Neural-network predictions (not first-principles results)

crystalline Cu3MoN4 on amorphous HfO2; ML-r2SCAN (remark: a learned potential made the glass); unrelaxed work of separation 1.81 J/m²
BaCu in contact with a-Al2O3, with 4.5 O/nm² at the interface; ML-r2SCAN (remark: a learned potential made the glass); unrelaxed work of separation 2.22 J/m²
InPt in contact with a-Al2O3, with 4.5 O/nm² at the interface; ML-r2SCAN (remark: a learned potential made the glass); unrelaxed work of separation 2.50 J/m²
BePd in contact with a-ZrO2, with 7 O/nm² at the interface; ML-r2SCAN (remark: a learned potential made the glass); unrelaxed work of separation 4.23 J/m²
crystalline W3Nb in contact with a-Al2O3, with 2 O/nm² at the interface; ML-r2SCAN (remark: a learned potential made the glass); unrelaxed work of separation 2.29 J/m²
Zr3Au on amorphous HfO2; ML-r2SCAN (remark: a learned potential made the glass); unrelaxed work of separation 3.33 J/m²
CaHf in contact with a-SiO2; ML-r2SCAN (remark: a learned potential made the glass); unrelaxed work of separation 2.84 J/m²
crystalline Ta3WN4 in contact with a-Al2O3, with 7 O/nm² at the interface; ML-r2SCAN (remark: a learned potential made the glass); unrelaxed work of separation 3.61 J/m²
Ta3Si in contact with a-ZrO2; ML-r2SCAN (remark: a learned potential made the glass); unrelaxed work of separation 2.90 J/m²
NbZr in contact with a-ZrO2; ML-r2SCAN (remark: a learned potential made the glass); unrelaxed work of separation 3.92 J/m²
Zn3W in contact with a-HfO2; ML-r2SCAN (remark: a learned potential made the glass); unrelaxed work of separation 1.08 J/m²
crystalline Hf3GaN4 in contact with a-SiO2; ML-r2SCAN (remark: a learned potential made the glass); unrelaxed work of separation 0.70 J/m²